Values estimated by a neural network for known or invented materials.

At the ML-r²SCAN with HSE06's shift level, amorphous 47.1B2O3–52.9TeO2 (mol%) (remark: a learned potential made the glass; this method failed a lab check) shows a predicted Tauc band gap of 3.99 eV.
At the ML-r²SCAN with HSE06's shift level, amorphous Al35S27Se38 (remark: a learned potential made the glass; this method failed a lab check) shows a predicted Tauc band gap of 2.90 eV.
According to ML-r²SCAN with HSE06's shift, amorphous Si21Ge12Te67 (remark: a learned potential made the glass; this method failed a lab check) has a predicted Tauc band gap of 0.84 eV.
At the ML-r²SCAN with HSE06's shift level, amorphous Al48Sc31Hf21 oxynitride with 50% N (remark: a learned potential made the glass; this method failed a lab check) shows a predicted Tauc band gap of 3.76 eV.
At the ML-r²SCAN with HSE06's shift level, amorphous 52Na2O–48Al2O3 (mol%) (remark: a learned potential made the glass; this method failed a lab check) shows a predicted Tauc band gap of 4.50 eV.
According to ML-r²SCAN with HSE06's shift, amorphous 26.1Nb2O5–46.4WO3–18.8Ta2O5–8.7PbO (mol%) (remark: a learned potential made the glass; this method failed a lab check) has a predicted Tauc band gap of 4.08 eV.
At the ML-r²SCAN with HSE06's shift level, amorphous 71HfO2–25SrO–4PbO (mol%) (remark: a learned potential made the glass; this method failed a lab check) shows a predicted Tauc band gap of 4.94 eV.
According to ML-r²SCAN with HSE06's shift, amorphous Ti36Sb20Te24S20 (remark: a learned potential made the glass; this method failed a lab check) has a predicted Tauc band gap of 1.42 eV.
At the ML-r²SCAN with HSE06's shift level, amorphous 88Ga2O3–12Ta2O5 (mol%) (remark: a learned potential made the glass; this method failed a lab check) shows a predicted Tauc band gap of 3.99 eV.
According to ML-r²SCAN with HSE06's shift, amorphous W55Ir25Zn11Hf9 oxide (remark: a learned potential made the glass; this method failed a lab check) has a predicted Tauc band gap of 3.83 eV.
At the ML-r²SCAN with HSE06's shift level, amorphous In37Sn63 (remark: a learned potential made the glass; this method failed a lab check) shows a predicted Tauc band gap of 0.60 eV.
According to ML-r²SCAN with HSE06's shift, amorphous Hf90Sr10 oxynitride with 24% N (remark: a learned potential made the glass; this method failed a lab check) has a predicted Tauc band gap of 3.82 eV.